Hf6Zr2C in I4/mmm, (112) surface by ML-DFT-r2SCAN -> E_vac − E_F 3.79 eV
W2Np2O11 in Imm2 by ML-DFT-r2SCAN -> rigidity modulus 48.2 GPa
monolayer PtTe2 on Y(0001) by ML-r2SCAN+rVV10 -> ideal work of separation (unrelaxed) 2.14 J m⁻²
UMoO6 in No. 4 by ML-r2SCAN+U -> static ε_r 12.8
K2ZnV2O7 in No. 113 by ML-DFT-HSE06 -> estimated electronic band gap 4.92 eV
(110) Ca13Mg9GeAs surface in No. 3 by ML-DFT-r2SCAN -> surface energy 0.62 J m⁻²
NbS2/1L-GaSe by ML-r2SCAN+rVV10 with HSE06 band edges (remark: this method failed a lab check) -> n-type barrier height 2.46 eV
Hg in hcp Co at 900 K by ML-DFT-r2SCAN -> Gibbs energy of GB segregation -0.62 eV
Ni3Sn4/Si(111) by ML-r2SCAN with HSE06 band edges (remark: this method failed a lab check) -> n-type barrier height 0.61 eV
(12-30) Cr3Ni16Ru15Pt2 surface in No. 176 by ML-DFT-PBEsol -> surface energy 2.74 J m⁻²
glassy Si-Zr-B-O (cation ratio Si:Zr:B = 81:14:5) by ML-r2SCAN+rVV10 (remark: a learned potential made the glass) -> Young modulus 63 GPa
Ta2AsO6F3 in I-43m by ML-DFT-r2SCAN -> static ε_r 14.8
MgZnTe2 in No. 115, Ho-on-Mg substitution (Ho_{Mg}) by an ML model of the study of a defect (r2SCAN+rVV10, against HSE06's band edges) (remark: further charges may be stable) -> defect formation enthalpy at mid-gap E_F under the growth conditions most favourable to the defect 1.10 eV
Ga0.9375In0.0625As/GaSb0.875P0.125 interface grown on InP(001) by ML-HSE06 + SOC (remark: this method failed a lab check) -> valence band step from GaP0.125Sb0.875 to In0.0625Ga0.9375As -0.53 eV
CuAl3TeS4 in No. 1, neutral missing Cu atom (V_{Cu}), copper chemical potential at its upper limit by ML-DFT-r2SCAN -> formation energy E_f 0.86 eV
LiGaO2(010) with a RuAl(110) overlayer by ML-r2SCAN+rVV10 with HSE06 band edges -> n-type barrier height 1.39 eV